Surrogate-model predictions for materials that may not exist (not calculations)

[ML-DFT (r2SCAN)] Ti2SeZn(310) slab (F-43m): surface energy = 0.92 J/m²
[ML-DFT (r2SCAN)] amorphous Ti47Ge46Zr7 oxide (remark: a learned potential made the glass): static dielectric constant = 14.0
[ML-r²SCAN+rVV10] MnCdTeO (Cmc21), (010) surface: surface energy = 0.42 J/m²
[ML-DFT (r2SCAN)] MgCuGe(001) slab (P4/nmm): work function = 3.70 eV
[ML-DFT (r2SCAN)] lanthanum metal (Fm-3m), dilute Pt dopant: heat of solution from its element = -1.72 eV
[ML-hybrid DFT (HSE06)] RbCuTeS3 (Pbca), S on Te's site (remark: further charges may be stable): transition level above valence band (+1/0) = 0.17 eV
[ML-DFT (r2SCAN)] amorphous Si82Co18 oxynitride with 48% N (remark: a learned potential made the glass): static dielectric constant = 7.20
[ML-r²SCAN+rVV10] ZnB4O7 (Ama2): predicted band gap = 6.18 eV
[ML-r²SCAN on a learned potential's paths] NiIrZnSn (F-43m), Ir migration by the vacancy mechanism, path: the easiest: migration barrier = 1.53 eV
[ML-DFT (r2SCAN)] SrSb2Te2S2 (P21/m): electronic permittivity = 13.9
[ML-r²SCAN+rVV10] 2L-Na2Sn(OH)6 (remark: this method failed a lab check): work of separation = 0.434 J/m²
[ML-DFT (r2SCAN)] Si8Sb7AsSe3O21(001) slab (P-1): ionization potential = 5.35 eV
[an ML model of a learned potential] amorphous Si71Al23Y6 oxide: density = 2.45 g/cm³
[ML-r²SCAN+rVV10] monolayer PtSe2 on Ag(100): unrelaxed work of separation = 0.91 J/m²
[ML-r²SCAN+rVV10 with HSE06 band edges] CuAu (101) deposited on HfO2 (100) (polar orthorhombic hafnia structure): electron barrier = 2.03 eV
[ML-DFT (r2SCAN)] Ra2CuPO (P21/m) (remark: without LO-TO splitting): highest zone-center phonon frequency = 385 cm⁻¹